{"compound": "amorphous Si₂₆.₈Al₁₂.₆O₃₆.₃N₂₄.₂", "method": "ML-DFT (r2SCAN)", "remark": "a learned potential made the glass", "static dielectric constant": 7.10}
{"compound": "amorphous Si₂₄.₅Al₉.₁B₅.₉O₃₈.₇N₂₁.₈", "method": "ML-DFT (r2SCAN)", "remark": "a learned potential made the glass", "static dielectric constant": 6.11}
{"compound": "amorphous Ga₁₈.₆Si₁₁.₇Zr₆.₂O₆₃.₆", "method": "ML-DFT (r2SCAN)", "remark": "a learned potential made the glass", "static dielectric constant": 9.7}
{"compound": "amorphous Sn40Zn22Si22Ga16 oxide", "method": "ML-DFT (r2SCAN)", "remark": "a learned potential made the glass", "static dielectric constant": 11.3}
{"compound": "amorphous Zr₂₂.₇Hf₅.₄Mg₃.₁Ta₂.₇O₆₆.₁", "method": "ML-DFT (r2SCAN)", "remark": "a learned potential made the glass", "static dielectric constant": 22.3}
{"compound": "amorphous WSbSeS (atomic ratio W:Sb:Se:S = 10:17:10:63)", "method": "ML-DFT (r2SCAN)", "remark": "a learned potential made the glass", "static dielectric constant": 12.3}
{"compound": "amorphous Hf₂₅.₂Lu₇.₃Zr₂.₁O₆₅.₅", "method": "ML-DFT (r2SCAN)", "remark": "a learned potential made the glass", "static dielectric constant": 18.5}
{"compound": "amorphous Ti43Sb41Ge16 oxide", "method": "ML-DFT (r2SCAN)", "remark": "a learned potential made the glass", "static dielectric constant": 17.1}
{"compound": "amorphous Si47Al27Zn15Sr11 oxide", "method": "ML-DFT (r2SCAN)", "remark": "a learned potential made the glass", "static dielectric constant": 6.93}
{"compound": "amorphous In₀.₆₈W₀.₁₉Ge₀.₁₁Si₀.₀₂Ox", "method": "ML-DFT (r2SCAN)", "remark": "a learned potential made the glass", "static dielectric constant": 15.0}
{"compound": "amorphous Zr₁₄.₆Nb₉.₈Ti₇.₃O₆₈.₃", "method": "ML-DFT (r2SCAN)", "remark": "a learned potential made the glass", "static dielectric constant": 24.6}
{"compound": "amorphous Si₃₀.₂Ta₆.₂O₃₈.₈N₂₄.₈", "method": "ML-DFT (r2SCAN)", "remark": "a learned potential made the glass", "static dielectric constant": 7.5}
{"compound": "amorphous Ge35Zn28Al20In17 oxide", "method": "ML-DFT (r2SCAN)", "remark": "a learned potential made the glass", "static dielectric constant": 10.7}
{"compound": "amorphous C65Al30Y5 oxynitride with 30% N", "method": "ML-DFT (r2SCAN)", "remark": "a learned potential made the glass", "static dielectric constant": 7.8}
{"compound": "amorphous ZrSbO (atomic ratio Zr:Sb:O = 34:33:33)", "method": "ML-DFT (r2SCAN)", "remark": "a learned potential made the glass", "static dielectric constant": 24.9}
{"compound": "amorphous Si55La33Zr12 oxynitride with 50% N", "method": "ML-DFT (r2SCAN)", "remark": "a learned potential made the glass", "static dielectric constant": 16.6}